All values below are estimates from a machine-learned model of what the named method would give, not calculations or measurements. Some random noise has been added.

For a system consisting of the complex formed by a palladium substitutional and an interstitial vanadium atom in elemental silicon (Si), the surrogate HSE06 association energy (positive if bound) for neutral defects is about 2.2 eV.
Within surrogate HSE06, the incremental interstitial binding energy for aluminum at an interstitial site added to a dopant-vacancy complex of composition B2V in diamond-cubic Ge (Fd-3m) (remark: all defects neutral) comes to about 5.4 eV.
For the Si<sub>Ge</sub>–Na<sub>Ge</sub> pair in Ge, the surrogate HSE06 E<sub>bind</sub> (positive means attraction) for neutral pair from neutral constituents is 0.39 eV.
For the complex binding energy for neutral defects (> 0 is attractive) of an O–In defect pair (O_Si–In_Ge) in zinc-blende SiGe (ordered alloy phase), surrogate HSE06 yields 1.8 eV.
Going by surrogate HSE06, the cumulative binding energy for a vacancy with two In and two Se on neighbouring lattice sites in diamond cubic Si (Fd-3m) (remark: all defects neutral) should be 8.1 eV.
[surrogate HSE06] The binding energy (positive if they attract) (between neutral defects) for La_Si–Alᵢ in silicon-I is about 2.65 eV.
The surrogate HSE06 prediction for the incremental interstitial binding energy of the defect in Si made by adding hydrogen at an interstitial site to the Be4V complex (remark: all defects neutral) is 1.8 eV.
Next is the As3V cluster in silicon (Si) with one chromium atom in an interstitial position attached (remark: all defects neutral), where surrogate HSE06 puts the binding energy of the added interstitial at about 2.38 eV.
In surrogate HSE06, the interstitial binding energy (relative to the existing neutral cluster and a distant neutral interstitial, positive if bound) associated with the complex formed when the Zr_i defect joins a vacant site bordered by four As in substitutional positions in silicon is 1.3 eV.
Q: What is the surrogate HSE06 association energy for neutral defects (> 0 is attractive) for a W-vacancy complex in diamond-cubic Ge? A: 1.6 eV.
The predicted binding energy of the added interstitial for the defect in diamond cubic Si (Fd-3m) made by adding an interstitial niobium atom to the vacancy-dopant cluster Se3V (remark: all defects neutral), using surrogate HSE06, is 1.37 eV.
The surrogate HSE06 binding energy (positive if they attract) (between neutral defects) for the S_Ge–Mn_Si pair in zinc-blende Si0.5Ge0.5 (ordered arrangement of the alloy atoms) is 2.5 eV.
